Machine-learning estimates, not calculations

| Crystal | Theory | Remark | Work of separation [J/m2] |
|---|---|---|---|
| Gd₃BiO₃(100) on a SrWO₄(001) substrate | estimated r²SCAN+rVV10 | - | 1.1 |
| Xe(110) on a KBr(100) substrate | estimated r²SCAN+rVV10 | - | 0.1 |
| Pb(100) on an InN(101̄0) substrate | estimated r²SCAN+rVV10 | this method failed a lab check: work of separation | 1.2 |
| Al(111) on a Mo(100) substrate | estimated r²SCAN+rVV10 | - | 4.6 |
| Na(110) on a cubic GaN(100) substrate | estimated r²SCAN+rVV10 | this method failed a lab check: work of separation | 2.3 |
| Pm-3m ZrIr3(111) on I4/mcm CuAl2(211) | estimated r²SCAN+rVV10 | - | 4.3 |
| P42/mnm TaO2(100) on Im-3m W(111) | estimated r²SCAN+rVV10 | - | 2.3 |
| NaH(100) on a Ba₂ZrS₄(001) substrate | estimated r²SCAN+rVV10 | - | 0.3 |
| FePt(100) on a CuSe₂(101) substrate | estimated r²SCAN+rVV10 | - | 2.4 |
| Fm-3m Rb2SnCl6(111) on P-3m1 CaZn2P2(0001) | estimated r²SCAN+rVV10 | - | 0.3 |
| Pb(100) on a Nb₃B₂(111) substrate | estimated r²SCAN+rVV10 | - | 2.3 |
| LuRh₂(100) on a HfIr₃(100) substrate | estimated r²SCAN+rVV10 | - | 4.5 |
| P4/mbm Hf3Si2(110) on Pm-3n Mo3Ga(110) | estimated r²SCAN+rVV10 | - | 5.1 |
| P4/mmm MnPd(110) on Pnnm Ti2Se(010) | estimated r²SCAN+rVV10 | - | 3.2 |
| Ni₃Sn₄(201̄) on a MnPd(110) substrate | estimated r²SCAN+rVV10 | - | 2.8 |
| ZnGeP₂(100) on a Ca₃Ti₂O₇(100) substrate | estimated r²SCAN+rVV10 | - | 1.1 |